Surrogate-model predictions

Q: What does estimated r2SCAN+rVV10 give for Pm-3m SrHg (111) on a Pnma SrZnO2 (001) substrate (remark: this method failed a lab check: work of separation)?
A: The work of interfacial separation is 1.31 J m-2.